README: all listed values are machine-learned estimates of what the stated method would give and should not be cited as calculations or measurements. Some random noise has been added.

Using estimated r2SCAN, we find that the film-substrate work of separation (including relaxation, with the impurity remaining on the surface where it is more stable) for the Cd(0001)/rock salt-type CaO(110) boundary decorated with O at a coverage of 0.93 ML (remark: not checked against measurements) is 0.65 J/m2.
The short answer is that the estimated r2SCAN relaxed interfacial work of separation for the V(110)-on-NaF(001) (rock salt structure) interface carrying 0.60 ML of C (remark: not checked against measurements) is 0.5 J/m².
At the estimated r2SCAN level, the relaxed adhesion energy (work per area to split the interface, minimized over which surface keeps the impurity) for the Ni(111)/BaF2(111) (fluorite structure) stack with Mn at 7.6 atoms per nm² between the layers (remark: not checked against measurements) is 0.84 J/m2.
With the estimated r2SCAN functional, the relaxed work of separation (impurity left on the energetically preferred surface) for Sn(100) on Mo2N(100) (anti-anatase structure) with an amount of F equivalent to 2/3 ML trapped beneath the film (remark: not checked against measurements) works out to about 0.3 J/m².
Note that the estimated r2SCAN+rVV10 interfacial work of separation for a film of CuAu(101) on Ni2Si(210) (Co2Si structure) with 11.3 atoms/nm² of C at the interface (remark: this method has passed no lab check, and failed one on pairs that react) is 1.4 J/m2.
Question: For an overlayer of W(110) on δ-MoN-type MoN(10-11) with N impurities at 3.5e14 cm⁻² at the buried interface (remark: not checked against measurements), what is the relaxed adhesion energy (work per area to split the interface, minimized over which surface keeps the impurity) in estimated r2SCAN? Answer: 3.2 J/m2.
According to estimated r2SCAN+rVV10, the film-substrate work of separation (including relaxation, with the impurity remaining on the surface where it is more stable) for Pb(001) on TaSi2(11-21) (C40 structure) with 1.40 ML of Zr between them (remark: this method has passed no lab check, and failed one on pairs that react) equals 2.2 J/m2.
For an interface holding a sheet density of 5.2e14 Cl atoms per cm² between In(101) and Hf-ended aluminium diboride-type HfB2(0001) (remark: not checked against measurements), the work of separation at the estimated r2SCAN level of theory is about 0.65 J/m2.
For a system consisting of a film of W(110) on YAlO3(010) (orthorhombic perovskite structure) with F at an areal density of 13.7 nm^-2 at the interface (remark: not checked against measurements), the estimated r2SCAN interfacial work of separation (both surfaces relaxed, impurity retained by the one that binds it more strongly) is about 1.55 J/m².
The estimated r2SCAN+rVV10 data give the relaxed work of adhesion for Tl(0001) in contact with Al-ended aluminium diboride-type AlB2(0001) across an interface containing Mn at an areal density of 11.5 nm^-2 (remark: this method has passed no lab check, and failed one on pairs that react) as about 1.9 J/m².
